Estimates, from a fitted model

Columns: ML-estimated fundamental band gap [eV]; ML-estimated Debye temperature [kelvin]; ML-estimated modulus of elasticity [GPa]
Co3P2H15.9O16F0.1: 3.73, 490, 65
Sn2Bi0.25Sb0.75S2I3: 1.49, 142, 24.6
WO0.52Se1.48: 1.50, 233, 98
Rb2SnI0.57Cl5.43 (#225): 3.13, 147, 16.2
Cl8Hg3S2Sb2: 3.36, 139, 21.9
Ba0.22Sr0.78MoO4: 4.44, 336, 82
Cu0.94Sr0.06CBrNI0.01 (#160): 3.91, 174, 24.6
PrH3CSeO7: 5.10, 318, 52
Cd0.95Ga0.05Te0.95P0.05: 1.37, 165, 39.1
Al0.7Ga0.3Sb: 1.33, 288, 76
LaGa3B4O12: 5.97, 544, 161
K3HS3 (P213): 2.76, 217, 19.3
Zn0.6Mn0.4Ga2Se4: 2.42, 244, 60
C0.99Ga0.01 (#227): 4.93, 2078, 1063
Sr2YCr4GaSe11: 0.93, 242, 67
Pb0.5Sr0.5WO4: 4.03, 270, 85
GeS0.8Se0.2: 1.46, 260, 52
Hf0.05Te0.95O2: 3.65, 246, 58
Sr2.88Ca0.12Fe2O5: 1.73, 415, 142
YFe3B4O12: 2.62, 583, 167
Sn0.94Ge0.06S: 1.14, 223, 45.9
Sn0.05C0.95P2: 1.70, 328, 39.7
Ba2As0.97Bi1.03S5: 1.70, 218, 48.3
Sr3Sb2: 1.20, 198, 46.8